{"formula": "ZnMg2Ag2Sn2", "sg": "R-3m", "xc": "ML-r2SCAN", "reflectivity at 550 nm [%]": 60.9}